Estimates for ideal, clean interfaces

I41/amd ScPO4(110) on R-3c Cr2O3(01-12) / estimated r2SCAN+rVV10 / work of separation (WoS) 0.76 J/m^2
P4/mmm TiAl(101) grown on Pa3̄ PdAs₂(111) / estimated r2SCAN+rVV10 / work of separation (WoS) 2.87 J/m^2
P21/c MoO2(10-1) on Cmc21 Zn2PN3(100) / estimated r2SCAN+rVV10 (remark: this method failed a lab check: work of separation) / work of separation (WoS) 0.76 J/m^2
Fm3̄m Ir(110) grown on Fm3̄m VN(100) / estimated r2SCAN+rVV10 / work of separation (WoS) 2.97 J/m^2
P2₁2₁2₁ BaSiO₃(001) grown on Pnnm FeSe₂(001) / estimated r2SCAN+rVV10 / work of separation (WoS) 0.94 J/m^2
F4̄3m GaP(100) grown on P4/nmm ThOS(001) / estimated r2SCAN+rVV10 / work of separation (WoS) 0.97 J/m^2
I4/mcm Nb₅Si₃(100) grown on R3̄c Ni₃C(101̄4) / estimated r2SCAN+rVV10 / work of separation (WoS) 4.68 J/m^2
P3̄m1 Sc₂C(0001) grown on R3̄m CuAlO₂(112̄0) / estimated r2SCAN+rVV10 (remark: this method failed a lab check: work of separation) / work of separation (WoS) 2.18 J/m^2
Fm3̄m LaMg₃(111) grown on R3̄ In₆WO₁₂(0001) / estimated r2SCAN+rVV10 (remark: this method failed a lab check: work of separation) / work of separation (WoS) 2.52 J/m^2
Sr(111) coating on Mo-terminated cubic perovskite-structured SrMoO₃(001) / estimated r2SCAN+rVV10 (remark: this method has passed no lab check, and failed one on pairs that react) / interfacial cleavage energy 1.84 J/m^2
Im3̄m Li(110) grown on I4/mmm Bi₂O₂Se(103) / estimated r2SCAN+rVV10 (remark: this method failed a lab check: work of separation) / work of separation (WoS) 1.71 J/m^2
Im3̄m Na(111) grown on Pnma Cr₃C(010) / estimated r2SCAN+rVV10 / work of separation (WoS) 1.5 J/m^2
P2₁3 PtAl(100) grown on P2₁/c Pd₇Se₂(101̄) / estimated r2SCAN+rVV10 / work of separation (WoS) 2.96 J/m^2
P6₃/mmc Tm(0001) grown on Cmcm TaB(010) / estimated r2SCAN+rVV10 / work of separation (WoS) 4.09 J/m^2
Fm3̄m ThN(100) grown on P4/mmm BaNb₄O₆(100) / estimated r2SCAN+rVV10 / work of separation (WoS) 2.41 J/m^2
Pnma BaCO₃(100) grown on Pnma GdAlO₃(110) / estimated r2SCAN+rVV10 / work of separation (WoS) 1.44 J/m^2
Pm3̄m VTc(100) grown on I4/mcm CoSn₂(100) / estimated r2SCAN+rVV10 / work of separation (WoS) 3.3 J/m^2
Pm3̄m TbMg(100) grown on Fm3̄m K₂O(110) / estimated r2SCAN+rVV10 (remark: this method failed a lab check: work of separation) / work of separation (WoS) 1.42 J/m^2
C2/m TaSb₂(101̄) grown on R3̄c ZnCO₃(101̄4) / estimated r2SCAN+rVV10 (remark: this method failed a lab check: work of separation) / work of separation (WoS) 0.35 J/m^2
Cmcm ZrSi(001) grown on P6₃/mmc NiAs(101̄0) / estimated r2SCAN+rVV10 / work of separation (WoS) 2.41 J/m^2
P6₃/mmc Tc(101̄1) grown on Cmcm Ta₃N₅(001) / estimated r2SCAN+rVV10 (remark: this method failed a lab check: work of separation) / work of separation (WoS) 3.57 J/m^2
Cmcm Nb₂B₃(111) grown on Fm3̄m LaBi(100) / estimated r2SCAN+rVV10 / work of separation (WoS) 1.59 J/m^2
P4/mbm YB₄(100) grown on Fm3̄m Cu(111) / estimated r2SCAN+rVV10 / work of separation (WoS) 2.49 J/m^2
Fm3̄m Pd(100) grown on P2₁/c LaVO₄(010) / estimated r2SCAN+rVV10 (remark: this method failed a lab check: work of separation) / work of separation (WoS) 0.86 J/m^2
Ti(0001) coating on antifluorite-structured Na₂O(110) / estimated r2SCAN+rVV10 (remark: this method failed a lab check: a work of adhesion's change between two substrates) / interfacial cleavage energy 2.03 J/m^2
Cmcm ZrGe₂(001) grown on P4₂/mnm MgF₂(100) / estimated r2SCAN+rVV10 (remark: this method failed a lab check: work of separation) / work of separation (WoS) 0.5 J/m^2
R3̄c LaCuO₃(011̄2) grown on I4₁/a CaWO₄(001) / estimated r2SCAN+rVV10 (remark: this method failed a lab check: work of separation) / work of separation (WoS) 1.06 J/m^2
V(110) coating on TaN-terminated TaN(112̄1) (ε-TaN type) / estimated r2SCAN+rVV10 (remark: this method has passed no lab check, and failed one on pairs that react) / interfacial cleavage energy 4.14 J/m^2
P-3m1 Sb2Te(0001) on R-3c Ti2O3(0001) / estimated r2SCAN+rVV10 / work of separation (WoS) 1.23 J/m^2
Fm3̄m VN(100) grown on P4/nmm HfSiS(001) / estimated r2SCAN+rVV10 / work of separation (WoS) 0.61 J/m^2
P3̄m1 SiTe₂(011̄1) grown on I4/mmm ZrAl₃(101) / estimated r2SCAN+rVV10 / work of separation (WoS) 1.79 J/m^2
Cmcm Nb₂B₃(010) grown on Fm3̄m Li₃Sb(110) / estimated r2SCAN+rVV10 (remark: this method failed a lab check: work of separation) / work of separation (WoS) 1.76 J/m^2